Output of a DFT surrogate for materials that may not exist

We ran an ML model of a dielectric-dependent hybrid+SOC on the NaTaO3/KTaxNb1−xO3 (x = 0.25) heterojunction, (001) orientation, at the in-plane lattice constant of PbSnO3 (remark: this method failed a lab check) and found that its conduction band offset E_c(second layer) − E_c(first layer) is -0.86 eV. We ran an ML model of a dielectric-dependent hybrid+SOC on the β-AlInxGa1−xO3 (x = 0.25)/β-Ga2O3 heterojunction, (010) orientation, at the in-plane lattice constant of β-AlGaO3 (remark: this method failed a lab check) and found that its conduction band offset E_c(second layer) − E_c(first layer) is -0.62 eV. We ran an ML model of a dielectric-dependent hybrid+SOC on the LaGaO3/SrZrO3 heterojunction, (001) orientation, at the in-plane lattice constant of Ba0.5Pb0.5TiO3 (remark: this method failed a lab check) and found that its conduction band offset E_c(second layer) − E_c(first layer) is -0.12 eV. We ran an ML model of a dielectric-dependent hybrid+SOC on the β-(AlxGa1−x)2O3 (x = 0.75)/β-(AlxIn1−x)2O3 (x = 0.75) heterojunction, (010) orientation, at the in-plane lattice constant of β-Al0.75In0.5Ga0.75O3 (remark: this method failed a lab check) and found that its conduction band offset E_c(second layer) − E_c(first layer) is -0.55 eV. When Ba0.5Sr0.5TiO3/NaNbO3 on SrZr0.25Ti0.75O3(001) is calculated with an ML model of a dielectric-dependent hybrid+SOC (remark: this method failed a lab check), the conduction band offset E_c(second layer) − E_c(first layer) is -0.25 eV. When the β-(AlxGa1−x)2O3 (x = 0.375)/β-(AlxGa1−x)2O3 (x = 0.75) heterojunction, (−201) orientation, at the in-plane lattice constant of β-Al1.25In0.25Ga0.5O3 is calculated with an ML model of a dielectric-dependent hybrid+SOC (remark: this method failed a lab check), the conduction band offset E_c(second layer) − E_c(first layer) is 0.65 eV. We ran an ML model of a dielectric-dependent hybrid+SOC on the NaNbO3/Ba0.5Ca0.5Sn0.25Ge0.75O3 heterojunction, (001) orientation, at the in-plane lattice constant of NdScO3 (remark: this method failed a lab check) and found that its conduction band offset E_c(second layer) − E_c(first layer) is -0.74 eV. When the SrGeO3/KTaO3 heterojunction, (001) orientation, at the in-plane lattice constant of PrScO3 is calculated with an ML model of a dielectric-dependent hybrid+SOC (remark: this method failed a lab check), the conduction band offset E_c(second layer) − E_c(first layer) is 1.26 eV. When the AgTaO3/SrxPb1−xTiO3 (x = 0.5) heterojunction, (001) orientation, at the in-plane lattice constant of PbSnO3 is calculated with an ML model of a dielectric-dependent hybrid+SOC (remark: this method failed a lab check), the conduction band offset E_c(second layer) − E_c(first layer) is -0.29 eV. When the SrxCa1−xSnO3 (x = 0.5)/LaGaxSc1−xO3 (x = 0.5) heterojunction, (001) orientation, at the in-plane lattice constant of SrZrO3 is calculated with an ML model of a dielectric-dependent hybrid+SOC (remark: this method failed a lab check), the conduction band offset E_c(second layer) − E_c(first layer) is 2.73 eV. We ran an ML model of a dielectric-dependent hybrid+SOC on the LaScO3/LaYO3 heterojunction, (001) orientation, at the in-plane lattice constant of PrScO3 (remark: this method failed a lab check) and found that its conduction band offset E_c(second layer) − E_c(first layer) is 0.66 eV. We ran an ML model of a dielectric-dependent hybrid+SOC on the SrxPb1−xHfO3 (x = 0.5)/KTaxNb1−xO3 (x = 0.5) heterojunction, (001) orientation, at the in-plane lattice constant of SrTiO3 (remark: this method failed a lab check) and found that its conduction band offset E_c(second layer) − E_c(first layer) is -1.60 eV. We ran an ML model of a dielectric-dependent hybrid+SOC on the NaTaxNb1−xO3 (x = 0.25)/KNbxSb1−xO3 (x = 0.5) heterojunction, (001) orientation, at the in-plane lattice constant of K0.5Ag0.5NbO3 (remark: this method failed a lab check) and found that its conduction band offset E_c(second layer) − E_c(first layer) is 0.84 eV. We ran an ML model of a dielectric-dependent hybrid+SOC on the CaZrxHf1−xO3 (x = 0.25)/YScO3 heterojunction, (001) orientation, at the in-plane lattice constant of SrTiO3 (remark: this method failed a lab check) and found that its conduction band offset E_c(second layer) − E_c(first layer) is 0.77 eV. When the LaGaxSc1−xO3 (x = 0.75)/BaxSr1−xHfO3 (x = 0.5) heterojunction, (001) orientation, at the in-plane lattice constant of Ba0.5Sr0.5ZrO3 is calculated with an ML model of a dielectric-dependent hybrid+SOC (remark: this method failed a lab check), the conduction band offset E_c(second layer) − E_c(first layer) is -0.42 eV. We ran an ML model of a dielectric-dependent hybrid+SOC on the β-AlxIn1−xGaO3 (x = 0.75)/β-(AlxGa1−x)2O3 (x = 0.75) heterojunction, (−201) orientation, at the in-plane lattice constant of β-In0.25Ga1.75O3 (remark: this method failed a lab check) and found that its conduction band offset E_c(second layer) − E_c(first layer) is 0.60 eV. When the SrZrxTi1−xO3 (x = 0.5)/PbSnO3 heterojunction, (001) orientation, at the in-plane lattice constant of BaTiO3 is calculated with an ML model of a dielectric-dependent hybrid+SOC (remark: this method failed a lab check), the conduction band offset E_c(second layer) − E_c(first layer) is -0.74 eV. When the BaTiO3/PbZrO3 heterojunction, (001) orientation, at the in-plane lattice constant of SrZrO3 is calculated with an ML model of a dielectric-dependent hybrid+SOC (remark: this method failed a lab check), the conduction band offset E_c(second layer) − E_c(first layer) is 0.87 eV. When the β-Al0.5In0.25Ga1.25O3/β-AlxIn1−xGaO3 (x = 0.75) heterojunction, (−201) orientation, at the in-plane lattice constant of β-In0.25Ga1.75O3 is calculated with an ML model of a dielectric-dependent hybrid+SOC (remark: this method failed a lab check), the conduction band offset E_c(second layer) − E_c(first layer) is 0.24 eV. When the BiGaO3/BaTiO3 heterojunction, (001) orientation, at the in-plane lattice constant of LaAl0.75Sc0.25O3 is calculated with an ML model of a dielectric-dependent hybrid+SOC (remark: this method failed a lab check), the conduction band offset E_c(second layer) − E_c(first layer) is -0.76 eV. When the KxNa1−xNbO3 (x = 0.5)/SrxCa1−xHfO3 (x = 0.5) heterojunction, (001) orientation, at the in-plane lattice constant of Ba0.5Ca0.5HfO3 is calculated with an ML model of a dielectric-dependent hybrid+SOC (remark: this method failed a lab check), the conduction band offset E_c(second layer) − E_c(first layer) is 2.96 eV. We ran an ML model of a dielectric-dependent hybrid+SOC on the SrxPb1−xSnO3 (x = 0.5)/PbSnO3 heterojunction, (001) orientation, at the in-plane lattice constant of KTaO3 (remark: this method failed a lab check) and found that its conduction band offset E_c(second layer) − E_c(first layer) is -0.25 eV. When the Ba0.5Ca0.5Hf0.25Sn0.75O3/KNbO3 heterojunction, (001) orientation, at the in-plane lattice constant of Sr0.5Pb0.5Zr0.25Ti0.75O3 is calculated with an ML model of a dielectric-dependent hybrid+SOC (remark: this method failed a lab check), the conduction band offset E_c(second layer) − E_c(first layer) is -1.85 eV. We ran an ML model of a dielectric-dependent hybrid+SOC on the β-Al1.5In0.25Ga0.25O3/β-Al0.25In0.25Ga1.5O3 heterojunction, (−201) orientation, at the in-plane lattice constant of β-Ga2O3 (remark: this method failed a lab check) and found that its conduction band offset E_c(second layer) − E_c(first layer) is -0.88 eV.